Rough figures, taken from calculations and perturbed at random.

Checked the approximate DFT-r2SCAN charge-state transition level (4+/+) referenced to the VBM for N on O's site next to Y on Ti's site in anatase TiO2 (I41/amd) (remark: N_O–Y_Ti(+4) has rearranged away from the named sites; N_O–Y_Ti(+4) may not be converged; the host may rearrange around N_O–Y_Ti(+4)) and got about 1.21 eV.
For a germanium–nitrogen defect pair (Ge_Zr–N_O) in m-O2Zr, we find the approximate DFT-HSE06 E_bind for neutral pair from neutral constituents (positive = bound) to be about 0.36 eV.
This section concerns In substituting for Si in plane 4 (site 6, 4 Si neighbors) at the a-Ti0.50Si0.50/Si interface, wide sample 8, whose electron injection barrier shift in approximate HSE06 (VASP, unrelaxed) is 0.24 eV.
The value we adopt for the approximate r²SCAN (Ansatz, on a learned potential's structure, mesh ang: 32) segregation energy per defect of a Σ13(510) Mo grain boundary with O substituted at the tight site is -1.8 eV.
What does approximate r²SCAN with HSE06 band edges give for the p-type SBH of Pt3Si on a GaAs(001) substrate (remark: this method failed its lab check)? 0.7 eV.
Note on Os(0001) in contact with InTaO4(010) (remark: this method failed a lab check: a work of adhesion's change between two substrates): work of separation (WoS) with approximate r²SCAN+rVV10 is 1.79 J/m2.
The predicted migration barrier in all three dimensions for Ga migration by the vacancy mechanism in Si (Fd-3m, diamond-cubic, on Si's site, paired with a vacancy of Si, charge -1, unpaired electrons: 2), using approximate DFT-r2SCAN, is about 1.2 eV.
With approximate DFT-r2SCAN, the E_bind for (N_Si–Pt_Si)⁻ formed from N_Si⁰ + Pt_Si⁻ (positive = bound) for a nitrogen–platinum defect pair (N_Si–Pt_Si) in c-Si (remark: N_Si–Pt_Si(-1) has rearranged away from the named sites) is 1.43 eV.
